Estimates, from a fitted model

Columns: ML-estimated coefficient of thermal conductivity [W/(cm K)]; ML-estimated α_L [10⁻⁶ K⁻¹]; ML-estimated melting point [K]; ML-estimated Debye temperature [kelvin]
Ag1 O8 W2 Y1, 0.019 10 1428 310
Mg2Ge0.03Si0.97, 0.059 13 1350 580
Pd1 Se3 Si1, 0.046 11 1013 180
Ag2 In5 Rb3 S10, 0.008 16 1093 190
O2 Sn1 Sr1, 0.025 14 1400 270
Ga₂Ni₀.₂₅Mg₀.₇₅O₄ [Fd-3m, no. 227], 0.068 8 2158 610
Al₀.₈₈C₀.₁₂N, 0.10 5.0 2181 830
Ag1 Al1 O1 S1, 0.012 8 1419 290
BiCr3(EuO3)4, 0.034 8 1961 440
Se₀.₉₉S₀.₀₁, 0.013 34 465 150
CuP, 0.18 13 976 350
CdAs2I0.04Br0.16, 0.011 11 939 210
Ga2 In6 Zn5 [Pbam, no. 55], 0.60 24 447 190
K2 Pd3 S4, 0.022 27 1072 180
Rb3AgSe2, 0.009 29 946 130
Al2 Eu5 Sb6, 0.012 14 1418 200
C₂Ca₁.₀₀₄Fe₀.₀₁₁Mg₀.₉₈₂Mn₀.₀₀₂₇O₆Zn₀.₀₀₀₃, 0.057 13 1309 580
O5 Pb1 W2, 0.037 7.9 1593 290
Ni1 P1 Te1, 0.22 12 1100 310
Ca₂.₉₇Fe₀.₀₃Al₂Si₃O₁₂H₀.₂₈, 0.060 6.7 1923 810
Sn0.9824Te0.85Se0.15, 0.015 19 981 200
Eu3Si2As4, 0.023 12 1492 250
Fe5 O12 Yb3, 0.052 7.7 1924 480
Cl9 Co1 K3 Sm1, 0.0078 28 798 210